Estimates, from a fitted model

For each compound: ML-estimated enthalpy of formation [eV/atom]; ML-estimated incompressibility [GPa]; ML-estimated tensile modulus [GPa]
AlGa4Hf2Pd2 -0.67 136 172
IOSm -2.99 38.2 56
Ce2O9SW -2.81 95 107
SrH4S2O5 -1.53 31.1 35.6
EuPt5 -0.52 179 210
AuNi3 0.00 180 173
MoNd6O12 -3.42 134 161
AgPrF4 -3.25 77 69
Gd2W4O15 -2.63 71 88
CuSeO4 -0.82 54 76
HfN4Sr4 -1.13 79 88
Cs3SbSe4 -1.04 13.7 13.7
P7Tl4 -0.04 32.5 42.3
BrCl -0.12 7.5 11.9
Ca3I9Ru -1.33 14.4 19.3
MoO2Pr2 -2.34 119 150
AlBS3 -0.91 48.4 71
Co7Se10 -0.36 93 118
Mn3Sb2 -0.16 43.3 64
Ba0.6Zn0.4S -1.87 49.0 68
CdNi4V (F-43m, #216) -0.11 179 187
O6Sc2Te -2.78 182 231
Ag2MnPbSe4 -0.36 45.5 35.5
SiTi2 (I4/mcm, #140) -0.72 141 252
NSe3Tl 0.13 21.5 24.1
O5SeTe -0.94 37.0 61
In2Zn -0.05 51 45.3
O4Pb2S -1.38 33.4 38.7
PdV2P12 -0.39 124 200
AuI3 -0.06 13.0 18.5
AgHF2 -1.38 34.9 17.1
AlMoSi (Cmcm, #63) -0.44 175 297